Surrogate-model predictions

Crystal & Method & Remark & Work of separation [J/m²] \\
\hline
Pm-3m ScPt3(111) on R3m NiS(02-21) & ML-estimated r²SCAN+rVV10 & - & 2.31 \\
hexagonal TlInS$_2$(0001) grown on PbFCl-type CaHBr(001) & ML-estimated r²SCAN+rVV10 & - & 0.16 \\
fluorite-type NiSi$_2$(110) grown on rutile RuO$_2$(100) & ML-estimated r²SCAN+rVV10 & - & 2.76 \\
monazite-type LaVO$_4$(001) grown on orthorhombic Ag$_2$BaSnS$_4$(001) & ML-estimated r²SCAN+rVV10 & - & 0.71 \\
cubic HfRu(111) grown on orthorhombic LaRh(001) & ML-estimated r²SCAN+rVV10 & - & 3.26 \\
rhombohedral NiS(02$\bar{2}$1) grown on trigonal MgBr$_2$(0001) & ML-estimated r²SCAN+rVV10 & this method failed a lab check: work of separation & 0.22 \\
cubic Co$_2$MnGa(100) grown on cubic Fe(111) & ML-estimated r²SCAN+rVV10 & - & 5.02 \\
Pmc21 ScAlN2(110) [wurtzite (10-10)] on Cmc21 Sr2Nb2O7(010) & ML-estimated r²SCAN+rVV10 & - & 1.36 \\